These calculated values have been blurred a little, so none is exact.

Q: What is the approximate r2SCAN with HSE06 band edges n-type barrier height for ScRh3/Ge (111) (remark: this method failed its lab check)? A: 0.31 eV.
Estimated energy of segregation from the bulk for sample 1 of the contact of amorphous Ti0.33(Si,Ge)0.67 on Si0.5Ge0.5 with Ge replaced by Sb at plane 2, site 3 (1 Ge and 3 Si neighbours) (approximate r2SCAN (VASP, relaxed)): about -0.8 eV.
As for Pd migration by the interstitial mechanism in InP (F-43m, zinc-blende, charge 0), the migration barrier for 3D percolation with approximate DFT-HSE06 comes out at 0.53 eV.
Entry for Co migration by the vacancy mechanism in W (Im-3m, bcc, on W's site, paired with a vacancy of W): approximate DFT-r2SCAN highest solute-jump saddle-point energy E_sp = about 0.76 eV.
The entry for cobalt containing dissolved magnesium at 400 kelvin records the approximate DFT-r2SCAN ΔG_seg (bulk → GB) as -0.8 eV.
Applied to a C-on-O substitution in HfO4Zr (Pc, no. 7, an ordered alloy) (remark: the host may rearrange around C_O(+6); C_O(+6) may not be converged), approximate DFT-HSE06 gives the metastable transition level ε(6+/5+) measured down from the CBM as about 2.89 eV.
If approximate DFT-r2SCAN is used for the O interstitial at the interface between Si0.75Ge0.25 and the Si(110) substrate (1.19×10¹⁴ per cm²) (remark: the alloy is an ordered stand-in), the resulting partitioning energy (bulk Si0.75Ge0.25 minus bulk Si) is about -0.2 eV.
